orthorhombic NbNSe (No. 59) was studied in ML-r2SCAN+rVV10, where its bare plasma frequency ω<sub>pl</sub> equals 1.48 eV.
CoNi3Pt2 (P-1) was studied in ML-DFT (r2SCAN), where its formation energy equals -0.07 eV per atom.